Estimates from a network trained on simulations for materials that may not exist

ML-HSE06 run on rhombohedral KInS2 (10-14) (R-3m, No. 166), from the bulk band edges finished: ionization energy = 5.57 eV
ML-HSE06 run on cubic LiCu3HfS4 (100) (P-43m, No. 215), from the bulk band edges finished: ionization energy = 5.14 eV
ML-r2SCAN run on Gd(OH)3 (P63/m), (10-10) surface, from the bulk band edges finished: ionization energy = 5.69 eV
ML-r2SCAN run on CaMnBeAs2 (P3m1), (0001) surface, from the bulk band edges finished: ionization energy = 4.27 eV